# Output of a DFT surrogate for materials that may not exist (not calculations)

Formula, Space group, System, Method, Remark, Result
monoclinic Cd₂Cs₂Te₃, C2/c, -, ML-HSEsol, -, ε_s 10.3
Pb (001) deposited on Pt₂Si (101) (ThH2 type), -, -, ML-r2SCAN+rVV10, this method failed a lab check, work of separation W_sep 1.69 J/m2
"Ru2B3 on Si(001), with segregated Zn", -, -, ML-r2SCAN with HSE06 band edges, this method failed a lab check, Φ_Bn 0.53 eV
"YMg (111)/Li₃Sb (100), fit 2", -, -, ML-r2SCAN+rVV10 with HSE06 band edges, this method failed a lab check, Φ_Bn 0.31 eV
monolayer TiS3 on Al(100), -, -, ML-r2SCAN+rVV10, -, unrelaxed work of separation W_sep 2.41 J/m2
orthorhombic N₄Si₃, Pnma, (301) surface plane, ML-r²SCAN, -, surface energy γ 2.51 J/m2
IrSi3P3, P21, (001) surface, ML-r²SCAN, -, surface energy γ 1.39 J/m2
monoclinic Ga₂O₃, C2/m, zinc on the gallium site, ML-PBE0, further charges may be stable, (0/+1) donor level above the valence band 0.73 eV
Na₂O (110)/Tb₂O₂Te (103) stack, -, -, ML-r2SCAN+rVV10, this method failed a lab check, work of separation W_sep 1.12 J/m2
orthorhombic SnTe, Pnma, antimony on the tellurium site, ML-HSE, further charges may be stable, (0/+1) donor level above the valence band 0.01 eV
monoclinic La₂Rh, P2₁/c, "La_Rh + Rh_La antisite pair, charge: 0", ML-r²SCAN, -, close anti-site pair energy 3.01 eV
EuSi₂/GaN (10-10) Schottky contact, -, -, ML-r²SCAN, -, γ_int 0.74 J/m2
glassy H₁₉Hf₆₁N₂₀ (mass density 2.137 g cm⁻³), -, -, ML-r2SCAN+rVV10, a learned potential made the glass, formation energy relative to the pure elements -0.85 eV/atom
AgSi2BP4, P-6m2, -, ML-r2SCAN+rVV10, -, shear modulus of elasticity 56 GPa
K4Ta3O10, I4/mmm, -, ML-r²SCAN, -, shear modulus of elasticity 72 GPa
Ni2Zn13, P-1, "neutral Ni vacancy, Ni-rich", ML-r²SCAN, -, defect formation enthalpy ΔH_f 0.94 eV